PbHf0.25Ge0.75O3/CaHf0.25Sn0.75O3 (substrate: LSAT(001)) was studied in an ML model of a dielectric-dependent hybrid with spin–orbit coupling (remark: this method failed a lab check), where its conduction band offset ΔE_c (positive if lower in PbHf0.25Ge0.75O3) equals 1.4 eV.
Within ML-r2SCAN+rVV10 with HSE06 band edges, nickel monoboride (010) deposited on silica(101) [I-42d] (remark: this method failed a lab check) is found to have an n-type Schottky barrier of 3.6 eV.
Within ML-r2SCAN+U, CoO6PbSi2 [Pbca, orthorhombic] is found to have a bulk modulus B of 85 GPa.
Within ML-HSE06 with spin–orbit coupling, In0.625Al0.0625Ga0.3125P/Zn0.375Cd0.5Mg0.125S (substrate: GaAs0.375P0.625(001)) (remark: this method failed a lab check) is found to have a valence band offset ΔE_v (positive if lower in Zn0.375Cd0.5Mg0.125S) of 1.2 eV.
The Sn interstitial in Cl10K4ORu2 [I4/mmm, tetragonal] (at the chemical potential limit most favorable to the defect) was studied in ML-r2SCAN+rVV10 with HSE06 band edges (remark: further charges may be stable), where its formation energy with the Fermi level at midgap equals 2.1 eV.
The (10-10) facet of Fe2PaZn [R-3m, rhombohedral] was studied in ML-r2SCAN meta-GGA, where its work function φ equals 3.8 eV.
BaLi2Te2 [Pnma, orthorhombic] was studied in ML-r2SCAN+rVV10, where its m_e* equals 0.5 mₑ.
Within ML-r2SCAN+rVV10, single-layer molybdenum ditelluride in contact with gold(100) is found to have an unrelaxed work of separation W_sep of 0.9 J/m2.
Within ML-r2SCAN+U, C3Cl3INO4 [Pbca, orthorhombic] is found to have an estimated band-gap energy of 1.5 eV.
Within ML-r2SCAN meta-GGA, the (010) facet of CoPdRu2 [Imm2, orthorhombic] is found to have a work function φ of 4.8 eV.
Within ML-r2SCAN meta-GGA, Mg3WP4 [P-3] is found to have an electron-phonon resistivity at 300 K of 85 μΩ-cm.
Within ML-r2SCAN with HSE06 band edges, a P interstitial in Ge2MgP4Sr5 [P321, trigonal] (at the chemical potential limit most favorable to the defect) (remark: further charges may be stable) is found to have a formation energy with the Fermi level at midgap of 1.6 eV.
Within ML-r2SCAN meta-GGA, ErLi3 [Pmmn, orthorhombic] (remark: 4f levels left out) is found to have an estimated band-gap energy of 0.0 eV.
Within ML-r2SCAN+rVV10 with HSE06 band edges, P63/mmc Mg(0001) on R-3m MgCN2(01-12) (remark: this method failed a lab check) is found to have an n-type Schottky barrier of 2.0 eV.
Within ML-r2SCAN+rVV10, a titanium aluminide (101) coating on calcium tungstate (112) (remark: this method failed a lab check) is found to have a work of separation W_sep of 1.3 J/m2.
Ca0.5Pb0.5Zr0.75Sn0.25O3/barium stannate (substrate: KTaO3(001)) was studied in an ML model of a dielectric-dependent hybrid with spin–orbit coupling (remark: this method failed a lab check), where its conduction band offset ΔE_c (positive if lower in Ca0.5Pb0.5Zr0.75Sn0.25O3) equals -2.4 eV.
Within ML-r2SCAN meta-GGA, amorphous Cu48Hf24Si7B21 (at.%) (remark: a learned potential made the glass) is found to have a mass density (ρ) of 10.0 g cm⁻³.
Within ML-r2SCAN meta-GGA, Ti3CN [R-3] is found to have a shear modulus of 129 GPa.
Within ML-r2SCAN meta-GGA, MnN3Sr2 [Cmce, orthorhombic] (evaluated at temperature T = 300 K) is found to have a lattice contribution to thermal conductivity in the isotopically pure limit of 4 W/(m·K).
Within ML-HSE06 with spin–orbit coupling, In0.875Ga0.125As/In0.25Ga0.75As (substrate: InP(001)) (remark: this method failed a lab check) is found to have a conduction band offset ΔE_c (positive if lower in In0.875Ga0.125As) of 0.2 eV.
Within ML-r2SCAN meta-GGA, a neutral missing Al atom in Al3Pd10Zn3 [Pbam, orthorhombic] (in the aluminum-rich limit) is found to have a ΔE_f of 2.9 eV.
Within an ML model of the study of a defect (r2SCAN, against HSE06's band edges), F incorporated on the O sublattice in BaO2 [I4/mmm, tetragonal] (remark: further charges may be stable) is found to have a defect formation energy at mid-gap under the most favorable growth conditions of 0.6 eV.
The (0001) facet of Ni6Sn6Zr [P6/mmm, hexagonal] was studied in ML-r2SCAN meta-GGA, where its r2SCAN-calculated chlorine adsorption energy ΔE_Cl equals -1.0 eV.
Ac6MgTi8 [I4/m, tetragonal] was studied in ML-r2SCAN+rVV10, where its plasma frequency equals 1.9 eV.